Estimates from a network trained on simulations for possibly hypothetical materials (not simulated directly).

Rh<sub>9</sub>Sn<sub>6</sub>Fe<sub>2</sub>Mn<sub>5</sub>Ba<sub>3</sub> (Imma)
functional: ML-r2SCAN
Debye temperature: 281 K

Ga<sub>2</sub>Zn<sub>3</sub>Sr (P6/mmm)
functional: ML-r2SCAN
Debye temperature: 275 K

MgHoSbO<sub>6</sub> (P4<sub>2</sub>nm)
functional: ML-r2SCAN+U
Debye temperature: 467 K

TaAgTl<sub>2</sub>S<sub>4</sub> (P2<sub>1</sub>/c)
functional: ML-r2SCAN+rVV10
Debye temperature: 131 K

PtSn<sub>8</sub>Nb<sub>7</sub>Se<sub>8</sub> (P2/c)
functional: ML-r2SCAN
Debye temperature: 293 K

Pt<sub>4</sub>Cr<sub>3</sub>Mn<sub>2</sub>Ta<sub>13</sub> (P-1)
functional: ML-r2SCAN
Debye temperature: 326 K

Rh<sub>3</sub>RuIr<sub>12</sub>Ga<sub>16</sub>Hf<sub>8</sub> (R3m)
functional: ML-r2SCAN
Debye temperature: 307 K

Sn<sub>2</sub>LuS<sub>4</sub> (Pnma)
functional: ML-r2SCAN
Debye temperature: 213 K

Mg16Ti8Ni21Pt3 (P4/mmm)
functional: ML-r2SCAN
Debye temperature: 403 K

Pt<sub>2</sub>Ni<sub>4</sub>CuZn<sub>3</sub>Ca<sub>5</sub> (P4/mmm)
functional: ML-r2SCAN
Debye temperature: 284 K

Cu<sub>2</sub>Sc<sub>3</sub>Ca<sub>3</sub>C<sub>2</sub> (P-3m1)
functional: ML-r2SCAN
Debye temperature: 331 K

Al<sub>2</sub>Mg<sub>2</sub>NiCoHf<sub>2</sub> (P-4m2)
functional: ML-r2SCAN
Debye temperature: 400 K

Pt<sub>2</sub>Ca<sub>2</sub>Si (C2/c)
functional: ML-r2SCAN
Debye temperature: 274 K

Zn<sub>3</sub>CuY<sub>2</sub> (P4/mmm)
functional: ML-r2SCAN
Debye temperature: 286 K

LiZnPd<sub>2</sub>Ca<sub>2</sub> (Ibam)
functional: ML-r2SCAN
Debye temperature: 254 K

C<sub>3</sub>H<sub>15</sub>Cl<sub>3</sub>MnNO<sub>3</sub>V (P2<sub>1</sub>)
functional: ML-r2SCAN+rVV10
Debye temperature: 335 K